Calculated results with some random noise added

4H-SiC, one As atom in place of a host Si atom next to Cl occupying one C site by approximate HSE06 (remark: As_Si–Cl_C(+4) may not be converged) → binding energy (positive if they attract) (As_Si(+1) + Cl_C(+3) → As_Si–Cl_C(+4)) -1.97 eV
monoclinic HfO2 (P21/c), single O vacancy as a nearest neighbour of the W-on-Hf substitution by approximate HSE06 → binding energy, neutral complex from neutral partners 1.34 eV
α-quartz GeO2 (P3121), aluminum substituting for germanium paired with yttrium at a germanium site by approximate HSE06 (remark: Al_Ge–Y_Ge can rearrange into a lower defect; Y_Ge can rearrange into a lower defect) → complex binding energy, Al_Ge(-1) + Y_Ge(0) → Al_Ge–Y_Ge(-1) 0.64 eV
wurtzite ZnO, Cl_O-N_O pair by approximate HSE06 → binding energy of the pair in charge state 0 1 eV
MgO (Fm-3m), Mg vacancy beside a Na atom occupying a Mg site by approximate HSE06 → energy gain upon Na_Mg(0) + v_Mg(+1) → Na_Mg–v_Mg(+1) 0.58 eV
α-Al2O3 (R-3c), complex of a single Ti atom replacing Al and substitutional Zn on the Al site at nearest-neighbour separation by approximate HSE06 → energy released by the reaction Ti_Al(+1) + Zn_Al(+1) → Ti_Al–Zn_Al(+2) 0.16 eV
Hf0.5Zr0.5O2 in hafnia's polar orthorhombic form, with Hf and Zr in alternate (001) planes, nearest-neighbor pair of a Mg atom occupying a Hf site and Al in place of one Zr atom by approximate HSE06 (remark: Al_Zr–Mg_Hf can rearrange into a lower defect) → association energy for Al_Zr(-1) + Mg_Hf(-2) → Al_Zr–Mg_Hf(-3) -0.07 eV
α-quartz SiO2, C_O-F_i pair by approximate HSE06 (remark: C_O–F_i(-3) can rearrange into a lower defect; C_O–F_i(-3) may not be converged; C_O–F_i can rearrange into a lower defect; F_i can rearrange into a lower defect) → fixed-charge binding energy (q = -3) -0.6 eV